ML-r2SCAN+rVV10 predicts that a δ-Ni2Si(001)/L10 MnPt(110) stack has a contact potential difference of 0.21 eV.

ML-r2SCAN+rVV10 predicts that a TiSi2(010) (Cmcm)/cubic ErSb(100) stack has a contact potential difference of -0.35 eV.

ML-r2SCAN+rVV10 predicts that a cubic ZrC(100)/tetragonal CuAu(110) stack has a contact potential difference of -0.84 eV.

ML-r2SCAN+rVV10 gives a hexagonal NbN(10-10)/cubic NiAl(110) stack a contact potential difference of 0.65 eV.

ML-r2SCAN+rVV10 gives Fm-3m Co2FeAl(110) on P6422 TaSi2(10-10), fit 2 a contact potential difference of 0.79 eV.

ML-r2SCAN+rVV10 gives P6/mmm LaZn5(10-10) on P6422 TaSi2(0001) a contact potential difference of -0.21 eV.

ML-r2SCAN+rVV10 gives Fm-3m ScSb(100) on R32 Ni3Se2(01-12) a contact potential difference of -0.44 eV.

ML-r2SCAN+rVV10 gives Fm-3m PtSn2(111) on Fd-3m LiGa(100) a contact potential difference of 0.58 eV.

ML-r2SCAN+rVV10 predicts that a tetragonal CoGa3(100)/fcc Au(111) stack has a contact potential difference of -0.78 eV.

ML-r2SCAN+rVV10 gives a hexagonal AuSn(10-11)/tetragonal MnIr(110) stack a contact potential difference of -0.30 eV.

ML-r2SCAN+rVV10 predicts that I41md NbAs(001) on P63/mmc Zr(0001) has a contact potential difference of -0.24 eV.

ML-r2SCAN+rVV10 gives I4/mmm In(101) on Pnma Ru4Si3(001) a contact potential difference of -0.64 eV.

ML-r2SCAN+rVV10 predicts that an orthorhombic PtSi(100)/tetragonal CuAl2(110) stack has a contact potential difference of 0.61 eV.

ML-r2SCAN+rVV10 gives P4/nmm TaMoN(001) on Fd-3m ZrMo2(100) a contact potential difference of -0.98 eV.

ML-r2SCAN+rVV10 gives a tetragonal FePt(001)/fcc Cu(110) stack, coincidence cell 2 a contact potential difference of 0.08 eV.

ML-r2SCAN+rVV10 gives a CsCl-type HoHg(100)/hexagonal Co(0001) stack, coincidence cell 2 a contact potential difference of -1.51 eV.

ML-r2SCAN+rVV10 gives a hexagonal Pt2Ge(10-10)/rhombohedral PdCoO2(0001) stack a contact potential difference of 0.63 eV.

ML-r2SCAN+rVV10 predicts that P63/mcm Hf5Si3(10-10) on P4/mmm FePt(101) has a contact potential difference of -1.00 eV.

ML-r2SCAN+rVV10 predicts that a hexagonal Ti(10-11)/rhombohedral Ti2O3(01-12) stack has a contact potential difference of 1.00 eV.

ML-r2SCAN+rVV10 gives Pm-3n Nb3Te(111) on P63/mmc Zr(0001) a contact potential difference of -0.71 eV.

ML-r2SCAN+rVV10 predicts that a hexagonal Pr(0001)/hexagonal TaSi2(0001) stack has a contact potential difference of -0.89 eV.

ML-r2SCAN+rVV10 gives a cubic Cu3Au(110)/trigonal V6C5(0001) stack a contact potential difference of -0.84 eV.

ML-r2SCAN+rVV10 gives P63/mcm Sc5Si3(0001) on C2/m NbSb2(001), fit 4 a contact potential difference of -0.99 eV.

ML-r2SCAN+rVV10 predicts that a hexagonal LaGa2(10-11)/hexagonal Mn5Ge3(10-10) stack has a contact potential difference of -0.96 eV.

ML-r2SCAN+rVV10 predicts that Im-3m Mo(111) on P63/mmc VP(10-10) has a contact potential difference of -0.91 eV.

ML-r2SCAN+rVV10 gives a tetragonal HfSiS(001)/trigonal PtSe2(0001) stack a contact potential difference of -0.10 eV.

ML-r2SCAN+rVV10 predicts that an orthorhombic Y4C5(010)/cubic CoSi(110) stack has a contact potential difference of -1.99 eV.

ML-r2SCAN+rVV10 predicts that Cmcm TiSi2(010) on Pm-3m Ti3AlN(100) has a contact potential difference of 0.90 eV.

ML-r2SCAN+rVV10 gives a tetragonal Sn(100)/cubic HfRu(100) stack a contact potential difference of -0.04 eV.

ML-r2SCAN+rVV10 gives a hexagonal NiAs(10-10)/γ′-Cu3Al(001) stack a contact potential difference of 0.33 eV.

ML-r2SCAN+rVV10 predicts that a hexagonal Zr(10-10)/Ti2Ge(112) (I4/mcm) stack, coincidence cell 2 has a contact potential difference of 0.01 eV.

ML-r2SCAN+rVV10 gives a fcc Rh(100)/hexagonal Ru(10-11) stack, coincidence cell 3 a contact potential difference of 0.07 eV.